A fitted model's guesses for materials that may not exist.

Q: What does ML-r2SCAN meta-GGA give for orthorhombic Ba2Sr3NiCu4 in Cmcm, orthorhombic?
A: The plasma frequency is 2.4 eV.

Task: estimate the ML-r2SCAN+rVV10 result for LiMg2AlO4 in Cmmm.
Answer: bulk modulus 173 GPa

Task: estimate the ML-r2SCAN+rVV10 with HSE06 band edges result for the Pt(001)/WO3(−101) interface.
Answer: electron barrier 0.1 eV

Q: What does ML-r2SCAN meta-GGA give for tetragonal MnPd5S in P4/mmm, tetragonal?
A: The plasma frequency is 3.3 eV.